Values estimated by a neural network

Q: What does ML-r2SCAN give for YPtSn2 [P4/nmm]?
A: The √⟨v_F²⟩ is 7.16 ×10⁵ m/s.

Task: estimate the ML-r2SCAN result for Zr4InSn7 [I-4m2].
Answer: √⟨v_F²⟩ 4.52 ×10⁵ m/s

Q: What does ML-r2SCAN give for Y2RuIr3P4 [P-4m2]?
A: The √⟨v_F²⟩ is 5.29 ×10⁵ m/s.

Task: estimate the ML-r2SCAN result for Ba8FeCo8Pd7N4 [P-62m].
Answer: √⟨v_F²⟩ 2.10 ×10⁵ m/s

Task: estimate the ML-r2SCAN result for Al5Pt6 [P1].
Answer: √⟨v_F²⟩ 5.86 ×10⁵ m/s

Task: estimate the ML-r2SCAN result for CaY13Al29Pd9 [C2].
Answer: √⟨v_F²⟩ 3.16 ×10⁵ m/s

Task: estimate the ML-r2SCAN result for In4PtGa5 [Cccm].
Answer: √⟨v_F²⟩ 9.4 ×10⁵ m/s

Task: estimate the ML-r2SCAN result for LaCo5 [Imma].
Answer: √⟨v_F²⟩ 2.52 ×10⁵ m/s

Task: estimate the ML-r2SCAN+rVV10 result for La3AsTe2 [P-3m1].
Answer: √⟨v_F²⟩ 6.25 ×10⁵ m/s

Q: What does ML-r2SCAN+rVV10 give for Ac2La4Sb3N2 [I4/mmm]?
A: The √⟨v_F²⟩ is 3.89 ×10⁵ m/s.

Q: What does ML-r2SCAN give for Ti3Zn5 [Cmcm]?
A: The √⟨v_F²⟩ is 2.78 ×10⁵ m/s.

Task: estimate the ML-r2SCAN+rVV10 result for Hf3U2Mn5Te12S8 [R-3m].
Answer: √⟨v_F²⟩ 2.30 ×10⁵ m/s